Machine-learning estimates, not calculations

Pnma platinum monogermanide (101) deposited on R-3m RbLuSe2(10-14) / ML-estimated r²SCAN+rVV10 (remark: this method failed a lab check: work of separation) / W_sep: 0.75 J/m2
C2/m CuAl(001) deposited on Pm-3m Pd3Sn(100) / ML-estimated r²SCAN+rVV10 / W_sep: 4.66 J/m2
P63/mmc tungsten diboride (0001) deposited on P6/mmm ThNi2(0001) / ML-estimated r²SCAN+rVV10 / W_sep: 5.19 J/m2
P21212 Pd7Se4(110) deposited on Pnma palladium monosilicide (111) / ML-estimated r²SCAN+rVV10 / W_sep: 2.72 J/m2
I4/mmm zirconium dihydride (101) deposited on I4/mmm titanium trialuminide (112) / ML-estimated r²SCAN+rVV10 / W_sep: 2.34 J/m2
Fm-3m AgBr(100) on Pn-3m Cu2O(110) / ML-estimated r²SCAN+rVV10 / W_sep: 1.13 J/m2
Fm-3m copper(111) deposited on P63/mcm Hf5Si3(10-11) / ML-estimated r²SCAN+rVV10 / W_sep: 3.3 J/m2
Pm-3n V3Sb(110) deposited on Pm-3m Ti3InN(110) / ML-estimated r²SCAN+rVV10 / W_sep: 4.8 J/m2